Properties predicted by machine learning (not first-principles results):

Task: estimate the ML-r2SCAN and r2SCAN+rVV10 result for cadmium indium sulfide (CdIn2S4) [P-42m, tetragonal].
Answer: ion-clamped dielectric constant 5.52

Q: What does ML-r2SCAN+U and HSE06 give for As6 Co3 Cr4 O24 [P-1, triclinic]?
A: The ion-clamped dielectric constant is 3.73.